Estimated by a model fitted to DFT

tetragonal Cu2HgGeS4 (103)/orthorhombic Si2N2O (100)
functional: surrogate r2SCAN+rVV10
ideal work of separation: 1.68 J/m²

cubic MgAg (110)/orthorhombic NiFe2O4 (100) [spinel (110)]
functional: surrogate r2SCAN+rVV10
remark: this method failed a lab check: work of separation
ideal work of separation: 2.05 J/m²

cubic Ti2C (111)/rhombohedral MoS2 (0001)
functional: surrogate r2SCAN+rVV10
remark: this method failed a lab check: work of separation
ideal work of separation: 3.37 J/m²

cubic SrHg (110)/monoclinic Pt3Si (11-1)
functional: surrogate r2SCAN+rVV10
ideal work of separation: 2.55 J/m²

cubic Nb3Al2C (110)/orthorhombic Sr2Nb2O7 (010)
functional: surrogate r2SCAN+rVV10
remark: this method failed a lab check: work of separation
ideal work of separation: 1.68 J/m²

Pnma ZrGe(010) on I4/mmm K2HgO2(110)
functional: surrogate r2SCAN+rVV10
remark: this method failed a lab check: work of separation
ideal work of separation: 1.92 J/m²

face-centered cubic Pb (111)/monoclinic ZnV2O6 (10-1)
functional: surrogate r2SCAN+rVV10
remark: this method failed a lab check: work of separation
ideal work of separation: 0.54 J/m²

orthorhombic Ti3B4 (001)/orthorhombic CaTi2O4 (010)
functional: surrogate r2SCAN+rVV10
ideal work of separation: 3.36 J/m²

cubic RbF (100)/cubic SrN2O6 (100)
functional: surrogate r2SCAN+rVV10
ideal work of separation: 0.26 J/m²

hexagonal Ti (0001)/orthorhombic NbB (001)
functional: surrogate r2SCAN+rVV10
ideal work of separation: 4.96 J/m²

body-centered cubic Mo (110)/hexagonal NbB2 (10-11)
functional: surrogate r2SCAN+rVV10
ideal work of separation: 4.5 J/m²

inverse perovskite Ti3InN (111)/cubic NdB6 (111)
functional: surrogate r2SCAN+rVV10
ideal work of separation: 3.57 J/m²

Pm-3m BaNbO3(100) on I4/mmm Ca4P2O(001)
functional: surrogate r2SCAN+rVV10
remark: this method failed a lab check: work of separation
ideal work of separation: 1.19 J/m²

layered LiNbO2 (0001)/rhombohedral AlF3 (0001)
functional: surrogate r2SCAN+rVV10
ideal work of separation: 0.69 J/m²

rhombohedral Bi4Te3 (10-14)/rhombohedral TlBiTe2 (0001)
functional: surrogate r2SCAN+rVV10
ideal work of separation: 0.4 J/m²

Os (0001) on a Sr-ended SrZrO3 (101) (orthorhombic perovskite structure) substrate
functional: surrogate r2SCAN+rVV10
remark: this method failed a lab check: a work of adhesion's change between two substrates
ideal work of separation: 0.92 J/m²

Fm-3m Li3Sb(110) on P21/c NdCuS2(001)
functional: surrogate r2SCAN+rVV10
ideal work of separation: 0.79 J/m²

hexagonal MoP (10-10)/anti-ThCr2Si2-type Gd2BiO2 (103)
functional: surrogate r2SCAN+rVV10
ideal work of separation: 1.47 J/m²

monoclinic Cu2SiS3 (010)/hexagonal K3Bi (10-11)
functional: surrogate r2SCAN+rVV10
ideal work of separation: 0.78 J/m²

Fm-3m NbN(100) on Pnma Pt2Ge3(100)
functional: surrogate r2SCAN+rVV10
ideal work of separation: 1.87 J/m²

Pt (111) on a TaN (110) (rock salt structure) substrate
functional: surrogate r2SCAN+rVV10
remark: this method has passed no lab check, and failed one on pairs that react
ideal work of separation: 4.7 J/m²

P63/mmc Sr(0001) on P41212 SiO2(101)
functional: surrogate r2SCAN+rVV10
remark: this method failed a lab check: work of separation
ideal work of separation: 2.92 J/m²

face-centered cubic Ag (110)/monoclinic CuAl (10-1)
functional: surrogate r2SCAN+rVV10
ideal work of separation: 2.52 J/m²

Pmmn Cu3Al(001) on R-3m Ti5Al2C3(0001)
functional: surrogate r2SCAN+rVV10
ideal work of separation: 4.04 J/m²

trigonal NiTe2 (0001)/cubic LiBr (100)
functional: surrogate r2SCAN+rVV10
remark: this method failed a lab check: work of separation
ideal work of separation: 0.22 J/m²

Pm-3m ScF3(110) on R-3m Ba3As2O8(01-12)
functional: surrogate r2SCAN+rVV10
ideal work of separation: 1.18 J/m²

hexagonal La (0001)/cubic TmMg (100)
functional: surrogate r2SCAN+rVV10
ideal work of separation: 2.02 J/m²

cubic ZrB12 (111)/α-W (111)
functional: surrogate r2SCAN+rVV10
ideal work of separation: 5.57 J/m²

trigonal SrGeTeO6 (0001)/SiO2 (101) [I-42d]
functional: surrogate r2SCAN+rVV10
ideal work of separation: 0.92 J/m²

R-3c GaBO3(10-11) on Fm-3m RbCl(110)
functional: surrogate r2SCAN+rVV10
ideal work of separation: 0.45 J/m²

tetragonal SnO2 (100)/cubic OsSi (100)
functional: surrogate r2SCAN+rVV10
ideal work of separation: 2.22 J/m²

orthorhombic Nb2B3 (010)/orthorhombic GaO2H (100)
functional: surrogate r2SCAN+rVV10
remark: this method failed a lab check: work of separation
ideal work of separation: 1.76 J/m²